# Neural-network predictions for known or invented materials

ML-r²SCAN+rVV10 predicts that zirconium hafnium aluminum silicon oxynitride glass (Hf/(Zr+Hf+Al+Si) = 0.17, Al/(Zr+Hf+Al+Si) = 0.14, Si/(Zr+Hf+Al+Si) = 0.08, N/(N+O) = 0.32) (remark: a learned potential made the glass) has a Young's modulus of 149 GPa.
ML-r²SCAN with HSE06's shift predicts that aluminum silicon boron oxynitride glass (Si/(Al+Si+B) = 0.34, B/(Al+Si+B) = 0.05, N/(N+O) = 0.58) (remark: a learned potential made the glass; this method failed a lab check) has a predicted Tauc gap of 4.7 eV.
ML-r²SCAN+rVV10 predicts that Ba2SrAl2As4 (C2/m) (at 300 K) has an isotopically pure lattice thermal conductivity of 2.6 W/(m K).
ML-r²SCAN predicts that a (20-1) slab of BeTi3O6 (#8) has a surface energy of 1.0 J/m2.
ML-r²SCAN+U predicts that Ni2ZrO4 (#227) has a predicted band gap of 3.6 eV.
ML-r²SCAN+rVV10 predicts that Be5CdS6 (#157) has an energy of formation of -1.1 eV/atom.
ML-r²SCAN gives Al5Sb3IrO18 (#4) a bulk modulus of 217 GPa.
ML-r²SCAN+rVV10, quasi-harmonic to first order predicts that Sc7P3 (#119) has a mean linear thermal expansion at 300 K by r2SCAN of 10 10⁻⁶/K.
an ML model of the study of a defect (r²SCAN+rVV10, against HSE06's band edges) predicts that the point defect H_i in Mo3Sb5Te2 (#139) (remark: further charges may be stable) has a defect's formation energy in mid-gap, under the growth that favours it of 1.4 eV.
ML-DD-RSH-CAM predicts that the point defect Cr_S in AgCrS2 (#166) (remark: further charges may be stable) has a transition level above valence band (0/-1) of 1.5 eV.
ML-r²SCAN predicts that an amorphous SiO2–HfO2 dielectric stack whose Mg–Sc–O interlayer contains 10.9×10¹⁴ cations per square centimetre (50% Mg and 50% Sc) (remark: a learned potential made the glass; this method failed a lab check; the HfO2 is largely crystalline) has a threshold shift of -0.26 V.
ML-r²SCAN+rVV10 with HSE06 band edges gives I4/mmm Ba2SnO4(001) deposited on P4_2/mnm SnO2(110) a valence offset (film less substrate) of 1.8 eV.
ML-PBEsol+U gives TiAlTcNi2O9 (#102) (remark: without LO-TO splitting) a top optical phonon of 808 cm-1.
ML-r²SCAN on a learned potential's paths gives Ba diffusion via vacancies in LiBaBO3 (#14) (ion charge: 1, path: the easiest) a migration barrier of 1.6 eV.
ML-r²SCAN predicts that a (001) slab of SrAc2Al2O7 (#4) has an ionization energy of 4.7 eV.
ML-r²SCAN predicts that Nd2Cu3Sb5 (#72) (remark: 4f levels left out) has a predicted band gap of 0.0 eV.